Learned estimates of DFT results for materials that may not exist:

formula & symmetry & method & mean electron mass [m_e] \\
\hline
LaNa$_{16}$O$_{44}$ & P1 & ML-r²SCAN+U & 11.9 \\
LaCdB$_{5}$O$_{10}$ & P2$_{1}$/c & ML-DFT (r2SCAN) & 1.75 \\
C$_{3}$H$_{4}$W$_{2}$TeSe & P2$_{1}$/c & ML-r²SCAN+rVV10 & 1.44 \\
MgAl$_{2}$Se$_{4}$ & Cccm & ML-r²SCAN+rVV10 & 0.40 \\
GeTe2 & P21/c & ML-DFT (r2SCAN) & 0.59 \\
Y(CO$_{3}$)F & P-62m & ML-DFT (r2SCAN) & 2.15 \\
BaNdI$_{3}$Cl & C2 & ML-r²SCAN+rVV10 & 1.01 \\
TlCuCdO6 & P312 & ML-r²SCAN+U & 2.64 \\
Na$_{3}$Y$_{4}$AgSe$_{4}$S$_{4}$ & Cm & ML-DFT (r2SCAN) & 0.74 \\
ZnGa$_{2}$TeO$_{6}$ & C2/c & ML-DFT (r2SCAN) & 1.30 \\
orthorhombic perovskite NaOsO$_{3}$ & - & ML-DFT (r2SCAN) & 0.69 \\
K$_{2}$ThTe$_{3}$ & C2/m & ML-r²SCAN+rVV10 & 0.97 \\